# Predictions of a model fitted to DFT for materials that may not exist

an YPt2 (110) (Fd-3m)/Fe2B (001) (I4/mcm) stack was studied in ML-r2SCAN+rVV10 (remark: this method failed a lab check), where its work of separation W_sep equals 3.8 J m⁻².
amorphous Y2O3/SnO2-doped HfO2 (12.4 mol% Y2O3 and 9 mol% SnO2) was studied in ML-r2SCAN+rVV10 (remark: a learned potential made the glass), where its ΔE_form equals -3.6 eV atom⁻¹.
rhombohedral Sc2MoMn3 intermetallic (space group R-3m, No. 166) was studied in ML-r²SCAN, where its predicted bandgap equals 0.0 eV.
Within ML-r2SCAN+rVV10 with HSE06 band edges, I41md NbP(001) on Pm-3m LaAlO3(110) (remark: this method failed a lab check) is found to have an Ec − EF at the interface of 0.8 eV.
Within ML-r²SCAN, amorphous Na48In26Ni15Ga11 oxide (remark: a learned potential made the glass) is found to have a DC dielectric constant of 11.
Within ML-r2SCAN+rVV10, hexagonal Y2Ni3Ge (yttrium nickel germanide) (space group P6_3/mmc, No. 194) is found to have a predicted bandgap of 0.0 eV.
bilayer AgTe2Br was studied in ML-r2SCAN+rVV10 (remark: this method failed a lab check), where its ideal work of separation equals 0.34 J m⁻².
monoclinic Rb2CoS15 (rubidium cobalt sulfide) (space group Cc, No. 9) was studied in ML-r2SCAN+rVV10, where its conduction-band effective mass equals 11 m_e.
Within ML-r2SCAN with HSE06 band edges, a Ru/SiGe (001) Schottky contact (remark: this method failed a lab check) is found to have an Ec − EF at the interface of 0.7 eV.
S-site B (BS) in tetragonal Zn5Te2Se2S (space group P-4m2, No. 115) was studied in ML-r2SCAN with HSE06 band edges (remark: further charges may be stable), where its (0/-1) level relative to the valence band maximum equals 0.2 eV.
orthorhombic La6N3Se4Cl (space group Pnma, No. 62) was studied in ML-r²SCAN, where its effective hole mass equals 2.4 m_e.
Within ML-r2SCAN with HSE06's shift, amorphous TiO2-BaO (30 mol% BaO, balance TiO2) (remark: a learned potential made the glass; this method failed a lab check) is found to have a predicted Tauc gap of 4.4 eV.